None of the values below was calculated or measured; each is a machine-learned estimate of what the named method would yield. Some random noise has been added.

As for the Ga2CV cluster in silicon, the total neutral-cluster binding energy with ML-predicted HSE06 comes out at about 3.02 eV.
System: the vacancy-centred AsV cluster in germanium with Cu at an interstitial site attached; functional: ML-predicted HSE06; capture energy (drop in energy on adding one neutral interstitial to the neutral cluster): about 3.4 eV.
For one Pd atom in place of a host Ge atom and C occupying one Ge site in adjacent positions in the SiGe lattice, ML-predicted HSE06 gives the pair binding energy (neutral charge states, negative if unbound) as about 0.20 eV.
The ML-predicted HSE06 data give the total vacancy-dopant binding energy for a vacancy decorated with three Zn and one N on adjacent substitutional sites in germanium (remark: all defects neutral) as about 4.4 eV.
What does ML-predicted HSE06 give for the pair dissociation energy (energy needed to split the neutral pair into isolated neutral defects) of a single Mg atom replacing Si and one Al atom in an interstitial position on neighbouring sites in Si? 2.5 eV.
The entry for a defect pair in germanium with Bi on a host lattice site next to an extra C atom between lattice sites records the ML-predicted HSE06 neutral complex binding energy as 0.75 eV.
[ML-predicted HSE06] The binding energy (cost of moving the two defects far apart, all species neutral) for the nearest-neighbour configuration of interstitial S and one Li atom in place of a host Ge atom in Ge (Fd-3m) is about 2.07 eV.
